Machine-learning estimates, not calculations

Q: What does ML-estimated HSE06 give for H_{i}–Na_{i} in Si (silicon)?
A: The complex binding energy (energy released on pairing) for neutral pair from neutral constituents is 1.5 eV.